Machine-learning estimates for possibly hypothetical materials:

Task: estimate the ML-r2SCAN result for MgCd(SbO4)F [No. 5].
Answer: effective mass (holes) 4.6 m_0

Task: estimate the ML-PBE0 result for Sr3Mg8V(PO4)8 [No. 147].
Answer: estimated band gap Eg 4.38 eV

Task: estimate the ML-r2SCAN with HSE06's shift result for non-crystalline Te-Ge-Se-Sb (23 at.% Ge, 14 at.% Se and 12 at.% Sb, balance Te) (remark: a learned potential made the glass; this method failed a lab check).
Answer: estimated optical band gap (Tauc) 0.70 eV

Q: What does ML-r2SCAN+U give for KV(SO4)2 [No. 148]?
A: The effective mass (holes) is 7.9 m_0.

Q: What does ML-HSE06 give for the Mn_S defect in Bi3SbS6 [No. 7] (remark: further charges may be stable)?
A: The (0/-) CTL above the VBM is 1.25 eV.

Q: What does ML-r2SCAN give for CoPd2CuPt2 [Pmn21]?
A: The compression modulus is 208 GPa.

Q: What does an ML model of a learned potential give for non-crystalline La-doped Al2O3 (11 cation % La)?
A: The specific mass is 3.46 g/cc.

Q: What does ML-HSE06 + spin-orbit coupling give for the interface of Al0.3125Ga0.6875As0.5625P0.4375 with Al0.75In0.25P grown on GaAs(001) (remark: this method failed a lab check)?
A: The valence band lineup (Al0.3125Ga0.6875As0.5625P0.4375 measured from In0.25Al0.75P) is 0.53 eV.